Surrogate-model predictions (not first-principles results):

ML-r²SCAN run on C₅H₄N₂O₅Sr [P2₁/c, #14], H–C antisite pair, charge: 0 finished: energy to exchange two nearby atoms = 1.4 eV